Surrogate-model predictions

monoclinic HfO2, 1NN complex of one H atom in an interstitial position with Be substituting for Hf | ML-HSE06 (remark: shallow levels aren't counted) | -1/-3 transition level relative to the CBM (downward) 0.87 eV